1. LaY₀.₇₅Al₀.₂₅O₃–Ca₀.₅Ba₀.₅HfO₃ heterointerface, pseudomorphic on LaSc₀.₂₅In₀.₇₅O₃(001): an ML model of a dielectric-dependent hybrid with spin–orbit coupling (remark: this method failed a lab check) hole barrier from the first layer into the second 0.52 eV
2. amorphous Co–B (64 at.% Co and 36 at.% B): ML-r2SCAN (remark: a learned potential made the glass) formation energy -0.03 eV/atom